Calculated results with some random noise added

At the approximate HSE06 level, C on Al's site next to a vacancy of O in α-Al2O3 (space group R-3c) (remark: C_Al–v_O(-1) can rearrange into a lower defect; C_Al–v_O can rearrange into a lower defect) shows a (+/−) CTL above the VBM of 4.85 eV.